Pbcm Y3Si2Ir3N9O is known to have a room-temperature ML-estimated band gap of 1.59 eV.
H₂S₂Se₃O₁₆ is known to have a room-temperature ML-estimated Young's modulus E of 23 GPa.
Ni₂.₄Fe₀.₆Al₂Ge (P4/mmm, No. 123) is known to have a room-temperature ML-estimated lattice constant a of 5.419 Å.
Si₂P₂S is known to have a room-temperature ML-estimated modulus of rigidity of 25.0 GPa.
NiGa₂Sr is known to have a room-temperature ML-estimated Debye temperature of 314 K.
FeAl₂Se₄ (space group Fd3̄m, No. 227) is known to have a room-temperature ML-estimated high-frequency dielectric constant of 7.0.
AgEuPrSe₃ is known to have a room-temperature ML-estimated band gap of 1.46 eV.
NiH6C6Cl2N4 is known to have a room-temperature ML-estimated atomic volume of 12.35 Å³ per atom.